amorphous As38Sn62 was studied in ML-r²SCAN with HSE06's shift (remark: a learned potential made the glass; this method failed a lab check), where its predicted Tauc band gap equals 0.27 eV.